Machine-learning estimates, not calculations

Task: estimate the ML-predicted HSE06 hybrid DFT result for a nearest-neighbor Y_Hf–Li_i pair in m-HfO2.
Answer: pair binding energy (positive means attraction) for Fermi level at the host's own trapped hole's level -0.01 eV

Task: estimate the ML-estimated HSE06 hybrid DFT result for a nearest-neighbor I_S–Y_Mo pair in 2H-MoS2 in P63/mmc.
Answer: pair binding energy (positive means attraction) for (I_S-Y_Mo)′ from I_S• + Y_Mo′′ 1 eV

Task: estimate the ML-predicted HSE06 hybrid DFT result for a nearest-neighbor Cl_Sb–v_Ga pair in zinc-blende GaSb in F-43m.
Answer: pair binding energy (positive means attraction) for (Cl_Sb-v_Ga)′ from Cl_Sb• + v_Ga′′ 2.01 eV

Task: estimate the surrogate HSE06 hybrid DFT result for Bi on C's site next to F on C's site in 4H-SiC in P63mc.
Answer: pair binding energy (positive means attraction) for (Bi_C-F_C)•• from Bi_C• + F_C• 1.19 eV

Q: What does ML-estimated HSE06 hybrid DFT give for a nearest-neighbor F_i–Ni_i pair in α-Al2O3?
A: The pair binding energy (positive means attraction) for neutral pair from neutral constituents is 3.42 eV.

Task: estimate the ML-HSE06 hybrid DFT result for a nearest-neighbor Ca_Si–N_O pair in sinoite (Si2N2O).
Answer: pair binding energy (positive means attraction) for (Ca_Si-N_O)• from Ca_Si• + N_O× 2.23 eV

Task: estimate the surrogate HSE06 hybrid DFT result for a nearest-neighbor F_O–S_O pair in MgO in Fm-3m.
Answer: pair binding energy (positive means attraction) for (F_O-S_O)′ from F_O• + S_O× + 2 e⁻ 0.19 eV

Task: estimate the surrogate HSE06 hybrid DFT result for a nearest-neighbor La_Zr–Co_i pair in baddeleyite (ZrO2).
Answer: pair binding energy (positive means attraction) for n-type limit, EF = Ec 0.21 eV